Output of a DFT surrogate for possibly hypothetical materials.

ML-r2SCAN, quasi-harmonic to first order run on C2Mn (P6/mmm) finished: direction-averaged linear expansion coefficient α_L(300 K) computed with the r2SCAN functional = 8.8 ×10⁻⁶ K⁻¹
ML-r2SCAN with HSE06 band edges run on Ba2O20SbScZr7 (Cm), Sn substitutional on Sc (remark: further charges may be stable) finished: ε(+/0) − E_v = 4.12 eV
ML-r2SCAN with hybrid band edges run on amorphous Ta0.8Sm0.2O2.3 on GaN (remark: a learned potential made the glass; this method failed a lab check; 4f levels left out) finished: electron tunneling barrier = 1.44 eV
ML-r²SCAN run on Hf15Mg16N32Ru (P-4m2), (001) surface finished: E_vac − E_VBM = 3.45 eV
ML-HSE06 run on Cs3NpF6 (P4/mnc) finished: predicted bandgap = 2.46 eV
ML-r²SCAN run on GeMgO5Sn (C2/c) finished: ε_∞ = 3.37
ML-HSE06 run on O8Sc4Sn (C2/m) finished: predicted bandgap = 5.22 eV
ML-r²SCAN run on DyNaO6Sn2 (Pmn21), neutral O vacancy, O-rich finished: E_f = 4.65 eV
ML-r2SCAN+U+rVV10 run on NiCl2 (R-3m), at 300 K finished: isotope-pure lattice thermal conductivity (LTC) = 11.7 W/m·K
ML-HSE06 run on CsCuTe3Zr (Cmcm) finished: predicted bandgap = 0.17 eV
ML-r2SCAN and r2SCAN+rVV10 run on AgCdGaTe3 (P3221) finished: ε_∞ = 9.9
ML-r2SCAN with hybrid band edges run on B0.8Sb0.2O1.7/GaN heterojunction (remark: a learned potential made the glass; this method failed a lab check) finished: electron tunneling barrier = 2.54 eV
ML-r²SCAN run on crystalline V3Ru/Al2O3 (remark: a learned potential made the glass; this method failed a lab check) finished: effective workfunction Φ_eff = 4.13 eV
an ML model of a dielectric-dependent hybrid with spin–orbit coupling run on AgNbO3/Ba0.5Ca0.5Hf0.25Sn0.75O3 on KTa0.5Nb0.5O3(001) (remark: this method failed a lab check) finished: VBO (first layer relative to the second layer) = 1.40 eV
ML-r2SCAN+rVV10 with HSE06 band edges run on Sn(100) on an YF3(111) substrate finished: φ_Bn = 4.22 eV
ML-r2SCAN+rVV10 run on HfPdSe10Cl14 (P42/n) finished: predicted bandgap = 1.56 eV